Estimated by a model fitted to DFT

P63/mmc NiSb(0001) on R-3m PtTe(0001) by ML-estimated r²SCAN+rVV10 => work of separation 2.2 J/m²
ScPt₃(111) on top of Ni(111) by ML-estimated r²SCAN+rVV10 => work of separation 3.9 J/m²
Fm-3m ScSe(100) on P4/nmm SrHBr(001) by ML-estimated r²SCAN+rVV10 (remark: this method failed a lab check: work of separation) => work of separation 0.2 J/m²
HfMo₂(100) on top of PtSb(10-10) by ML-estimated r²SCAN+rVV10 => work of separation 3.4 J/m²
Pm-3m HoRh(111) on I4/m Ta4N5(100) by ML-estimated r²SCAN+rVV10 => work of separation 3.2 J/m²
Pd(100) on top of Rb₂Se(110) by ML-estimated r²SCAN+rVV10 (remark: this method failed a lab check: work of separation) => work of separation 1.2 J/m²
Rh(100) on top of Ti₄O₅(001) by ML-estimated r²SCAN+rVV10 => work of separation 3.8 J/m²
CoB(110) on top of ThRh₃(100) by ML-estimated r²SCAN+rVV10 => work of separation 4.8 J/m²
Pm-3m ScRh3(100) on P4/nmm SnO(001) by ML-estimated r²SCAN+rVV10 (remark: this method failed a lab check: work of separation) => work of separation 2.4 J/m²
ScNi₂(111) on top of CaAg(010) by ML-estimated r²SCAN+rVV10 => work of separation 2.4 J/m²
TaSb₂(001) on top of Sr₂SnS₄(010) by ML-estimated r²SCAN+rVV10 (remark: this method failed a lab check: work of separation) => work of separation 1.5 J/m²
hexagonal Co(0001) on top of BiNbO₄(010) by ML-estimated r²SCAN+rVV10 (remark: this method failed a lab check: work of separation) => work of separation 0.6 J/m²
P63/mmc NbSe2(0001) on I-42d AgInTe2(110) by ML-estimated r²SCAN+rVV10 (remark: this method failed a lab check: work of separation) => work of separation 0.3 J/m²
TiAlN₂(001) [rock salt (100)] on top of In₂Ge₂O₇(010) by ML-estimated r²SCAN+rVV10 (remark: this method failed a lab check: work of separation) => work of separation 2.4 J/m²
RbLuSe₂(0001) on top of Ba₂OTe(001) by ML-estimated r²SCAN+rVV10 => work of separation 0.1 J/m²
Pt₃Si(11-1) on top of Ni₂Si(001) by ML-estimated r²SCAN+rVV10 => work of separation 3.7 J/m²
TaS₂(0001) on top of BaAg₂(011) by ML-estimated r²SCAN+rVV10 => work of separation 1.6 J/m²
Ni₃P(110) on top of ScNiSb(100) by ML-estimated r²SCAN+rVV10 (remark: this method failed a lab check: work of separation) => work of separation 2.4 J/m²
Pm-3m BaMoO3(100) on Fm-3m Co2MnSn(100) by ML-estimated r²SCAN+rVV10 => work of separation 3.8 J/m²
Al₃Sc(111)/layered boron nitride-structured BN(0001) stack by ML-estimated r²SCAN+rVV10 (remark: this method failed its lab check) => work of separation 0.3 J/m²
SrZn₂P₂(0001) on top of TaVO₅(010) by ML-estimated r²SCAN+rVV10 => work of separation 0.6 J/m²
ZnGeO₃(0001) on top of cubic CuI(111)A by ML-estimated r²SCAN+rVV10 => work of separation 0.6 J/m²
InGaAs₂(100) [zincblende (110)] on top of Sb₂Se₃(100) by ML-estimated r²SCAN+rVV10 => work of separation 0.4 J/m²
P63mc MoN(11-20) on Cmc21 Si2N2O(100) by ML-estimated r²SCAN+rVV10 (remark: this method failed a lab check: work of separation) => work of separation 3.2 J/m²